Calculated results with some random noise added

compound & space group & case & method & remark & result \\
\hline
monoclinic hafnium oxide & - & tungsten–lanthanum complex (W_Hf–La_Hf) & approximate HSE06 hybrid DFT & the host may rearrange around La_Hf(+2) & E_bind for Fermi level at the host's own trapped hole's level (> 0 is attractive) -0.35 eV \\
monoclinic zirconia & P2_1/c & strontium–niobium complex (Sr_Zr–Nb_Zr) & approximate HSE06 hybrid DFT & - & E_bind for (Nb_Zr-Sr_Zr) (q = -2) from Nb_Zr (q = 0) + Sr_Zr (q = -2) (> 0 is attractive) 0.23 eV \\
c-silicon & - & zinc–platinum complex (Zn_Si–Pt_Si) & approximate HSE06 hybrid DFT & at or just beyond a band edge in HSE06 & ε(−/2−) − Ev 1.21 eV \\